Task: estimate the ML-r2SCAN+rVV10 result for a-SnO2-SiO2-In2O3 (molar ratio 41.4:40.2:18.3) (remark: a learned potential made the glass).
Answer: ρ 5.21 g/cm³